These calculated values have been blurred a little, so none is exact

With approximate r2SCAN meta-GGA, we obtain for migration of the Hf interstitial in rutile germanium(IV) oxide [P4_2/mnm, No. 136] (q = +4) (remark: In r2SCAN a form with the displaced host atom further from the guest, or the host further rearranged, lies up to 0.7 eV below the lowest compact form) a migration barrier (along [0 0 1]) of 2.04 eV.
Calculations on diffusion of the F_O-V_O complex in tetragonal tin(II) oxide [P4/nmm, No. 129] (q = +1) with approximate r2SCAN meta-GGA yield a migration barrier (within the (0 0 1) plane) of 1.49 eV.
With approximate r2SCAN meta-GGA, we obtain for migration of the Hf interstitial in zinc-blende aluminium arsenide [F-43m, No. 216] (q = +1, unpaired electrons: 3) (remark: If the spin changes on the way, to 1 unpaired electrons, the barrier in r2SCAN could be as low as 1.39 eV) a migration barrier (in all three dimensions) of 1.45 eV.
Calculations on migration of the H interstitial in zinc-blende ZnSe [F-43m, No. 216] (q = +1) with approximate r2SCAN meta-GGA yield a migration barrier (in all three dimensions) of 0.99 eV.
With approximate r2SCAN meta-GGA, we obtain for migration of the Cl interstitial in rhombohedral lanthanum aluminium oxide [R-3c, No. 167] (q = +1) a migration barrier (in all three dimensions) of 1.48 eV.
Calculations on C migration by the vacancy mechanism in TiN [Fm-3m] (rock-salt, on N's site, paired with a vacancy of N) with approximate r2SCAN meta-GGA yield a migration barrier (in all three dimensions) of 4.57 eV.
Calculations on migration of the Si interstitial in fluorite-type calcium difluoride [Fm-3m, No. 225] (q = 0) with approximate r2SCAN meta-GGA yield a migration barrier (in all three dimensions) of 0.48 eV.
Calculations on migration of the Zn interstitial in bulk 2H-moly disulfide [P6_3/mmc, No. 194] (q = 0) with approximate HSE06 hybrid DFT yield a migration barrier (within the (0 0 1) plane) of 1.32 eV.
With approximate HSE06 hybrid DFT, we obtain for migration of the Cu interstitial in hexagonal boron nitride [P6_3/mmc, No. 194] (q = 0, unpaired electrons: 1) a migration barrier (within the (0 0 1) plane) of 0.32 eV.
With approximate r2SCAN meta-GGA, we obtain for migration of the Ta interstitial in zinc-blende gallium monophosphide [F-43m, No. 216] (q = +2, unpaired electrons: 3) (remark: If the spin changes on the way, to 1 unpaired electrons, the barrier in r2SCAN could be as low as 1.89 eV; If the spin changes on the way, to 1 unpaired electrons, the barrier in HSE06 could be as low as 2.06 eV) a migration barrier (in all three dimensions) of 1.89 eV.
With approximate r2SCAN meta-GGA, we obtain for migration of the Cu interstitial in zircon-type hafnium(IV) silicate [I4_1/amd, No. 141] (q = +1) a migration barrier (along [0 0 1]) of 0.07 eV.
Calculations on Br migration by the interstitial mechanism in Ga2O3 [C2/m] (β-phase, charge +1) with approximate r2SCAN meta-GGA yield a migration barrier (along [0 1 0]) of 0.04 eV.